Q: What does an ML model of a dielectric-dependent hybrid + SOC give for β-In0.25Ga1.75O3/β-Al1.25Ga0.75O3 on β-Ga2O3(001) (remark: this method failed a lab check)?
A: The electron barrier from the first layer into the second is 1.25 eV.

Task: estimate the ML-HSE06 + SOC result for In0.1875Al0.8125As0.375P0.625/AlGaAs (Al fraction 0.375), pseudomorphic on AlAs0.8125Sb0.1875(001) (remark: this method failed a lab check).
Answer: hole barrier from the first layer into the second -0.47 eV

Q: What does ML-r2SCAN+rVV10 with HSE06 band edges give for a SiO2(110) [I-42d]/Ho2O3(110) junction (remark: 4f levels left out)?
A: The valence offset (film less substrate) is -1.51 eV.

Task: estimate the ML-DFT (r2SCAN) result for barium fluosilicate (BaSiF6) [C2/m] (at T = 300 K).
Answer: isotopically pure lattice thermal conductivity 2.17 W/(m K)

Q: What does ML-hybrid DFT (HSE06) give for La2O7Sc3 [C2/m]?
A: The estimated band gap is 0.05 eV.

Task: estimate the ML-r2SCAN with HSE06's shift result for amorphous 36.2B2O3–58.2SiO2–5.7P2O5 (mol%) (remark: a learned potential made the glass; this method failed a lab check).
Answer: estimated Tauc gap 8.07 eV

Task: estimate the ML-r2SCAN+rVV10 result for amorphous Ge36Te45Se19 (remark: a learned potential made the glass).
Answer: Young's modulus 21.7 GPa

Task: estimate the ML-DD-RSH-CAM result for Al on Hf's site in Hf3GeO8 [P1] (remark: further charges may be stable).
Answer: transition level above valence band (+1/0) 1.56 eV

Q: What does ML-r2SCAN+rVV10 give for BaCl12Pd2Sr [R-3m]?
A: The electron effective mass is 1.30 m_e.

Task: estimate the ML-r2SCAN+rVV10 with HSE06 band edges result for Ru(10-10) on AgGaTe2(001) (remark: this method failed a lab check).
Answer: electron barrier 0.86 eV

Q: What does ML-DFT (r2SCAN) give for the (20-5) surface of SrSc3Te6 [C2/m]?
A: The work function is 5.38 eV.

Q: What does ML-r2SCAN+rVV10 give for GdPuH2I4 [P-6m2] (remark: without LO-TO splitting)?
A: The highest zone-center phonon is 1034 cm-1.

Q: What does ML-HSE06 + SOC give for AlAsP (P fraction 0.5)/Al0.75Ga0.25As0.9375Sb0.0625, pseudomorphic on GaAs0.34P0.66(110) (remark: this method failed a lab check)?
A: The electron barrier from the first layer into the second is 0.06 eV.

Q: What does ML-r2SCAN+rVV10 give for Cs3F16O2V3(1-10) [P-1]?
A: The ionization potential is 7.87 eV.

Q: What does ML-r2SCAN+rVV10 give for the (010) surface of C12Ag10Eu2O16 [P-1]?
A: The surface energy is 0.45 J/m2.

Task: estimate the ML-r2SCAN+rVV10 result for amorphous Al24Ge76 (remark: a learned potential made the glass).
Answer: density 4.85 g/cm³

Q: What does ML-r2SCAN with HSE06 band edges give for Cr_Ag in AgBHg2S4 [I-42m] (remark: further charges may be stable)?
A: The transition level above valence band (0/-1) is 1.57 eV.

Task: estimate the ML-r2SCAN with HSE06 band edges result for Al on Zn's site in ZnAl2SiN4 [I-42m] (remark: further charges may be stable).
Answer: transition level above valence band (+1/0) 4.55 eV

Q: What does ML-r2SCAN+rVV10 give for amorphous Sn51In39Al10 oxide (remark: a learned potential made the glass)?
A: The formation energy is -1.89 eV/atom.

Q: What does ML-hybrid DFT (HSE06) give for GaSe3Si(21-30) [P-31m] (from the bulk band edges)?
A: The ionization potential is 6.20 eV.

Q: What does ML-DFT (r2SCAN) give for zinc aluminum sulfide (ZnAl2S4) [I-4]?
A: The mean linear thermal expansion at 300 K is 7.0 ppm/K.

Q: What does an ML model of a dielectric-dependent hybrid + SOC give for K0.5Na0.5Ta0.5Nb0.5O3/LaAl0.5In0.5O3, pseudomorphic on PbSn0.75Ti0.25O3(001) (remark: this method failed a lab check)?
A: The hole barrier from the first layer into the second is 0.22 eV.

Q: What does ML-r2SCAN+rVV10 with HSE06 band edges give for Pd7Se4(010) on WSe2(0001) (remark: this method failed a lab check)?
A: The electron barrier is 0.74 eV.

Q: What does ML-r2SCAN+rVV10 with HSE06 band edges give for a trigonal SiO2(01-11)/Ca2ZnN2(001) junction?
A: The valence offset (film less substrate) is -4.51 eV.